{"formula": "CsRbC2O4", "sg": "P21/c", "case": "temperature: 300", "xc": "ML-r2SCAN meta-GGA", "isotopically pure average lattice thermal conductivity at room temperature (r2SCAN, BTE) [W m-1 K-1]": 0.61}
{"formula": "rhombohedral Al₂O₃(0001) with a cubic SiC₂N₄(110) overlayer", "xc": "ML-r²SCAN+rVV10 with HSE06 band edges", "valence band offset of SiC₂N₄ with respect to Al₂O₃ [eV]": -0.37}
{"formula": "VPd₂/BAs(110) contact", "xc": "ML-r2SCAN meta-GGA", "interfacial energy per unit area (γ_int) [J/m²]": 0.88}
{"formula": "amorphous Si77Zr15Al8 oxide", "xc": "ML-r²SCAN+rVV10", "remark": "a learned potential made the glass", "ΔE_f [eV atom⁻¹]": -3.07}
{"formula": "Pb₂TiO₄", "sg": "P4₂/mbc", "case": "neutral vacancy on the O sublattice, O-rich", "xc": "ML-r2SCAN meta-GGA", "formation energy [eV]": 4.19}
{"formula": "1T-TaS₂–ML SnSe interface", "xc": "ML-r²SCAN+rVV10 with HSE06 band edges", "remark": "this method failed a lab check", "n-type SBH [eV]": 1.49}
{"formula": "AgCuCl₃", "sg": "P1̄", "xc": "ML-r²SCAN+rVV10", "E_f [eV atom⁻¹]": -0.73}
{"formula": "germanium diarsenide", "sg": "Pbam", "case": "W on the As site", "xc": "ML-r²SCAN+rVV10 with HSE06 band edges", "remark": "further charges may be stable", "(1+/0) thermodynamic transition level above the valence band edge [eV]": 0.42}
{"formula": "Mn₉Ge", "sg": "P4/mmm", "case": "(1 0 3) surface", "xc": "ML-r2SCAN meta-GGA", "electron work function [eV]": 4.18}
{"formula": "wolframite-type indium orthoniobate", "case": "neutral vacancy on the O sublattice, O-rich", "xc": "ML-r2SCAN meta-GGA", "formation energy [eV]": 4.86}
{"formula": "hexagonal BaAgP(0001) on top of tetragonal MgF₂(100)", "xc": "ML-r²SCAN+rVV10", "remark": "this method failed a lab check", "interfacial work of separation [J/m²]": 0.35}
{"formula": "Zr₂Al₄C₅", "sg": "R3̄m", "case": "Al_Zr–Zr_Al double antisite, charge: 0", "xc": "ML-r2SCAN meta-GGA", "energy cost of swapping two nearby atoms [eV]": 3.11}
{"formula": "K₅NdTa₂O₉", "sg": "C2/m", "xc": "ML-r²SCANh", "ε_s": 13.4}
{"formula": "Fr₂KNiF₆", "sg": "I4/mmm", "xc": "ML-HSE06 hybrid DFT", "electronic contribution to the dielectric constant": 2.42}
{"formula": "TiB₂/3C-SiC(100) contact", "xc": "ML-r²SCAN with HSE06 band edges", "remark": "this method failed a lab check", "n-type SBH [eV]": 0.32}
{"formula": "a-HfSiO₄ covered by crystalline Ni₃Pb, interfacial oxygen 2 nm⁻²", "xc": "ML-r2SCAN meta-GGA", "remark": "a learned potential made the glass; this method failed a lab check", "effective workfunction Φ_eff [eV]": 4.94}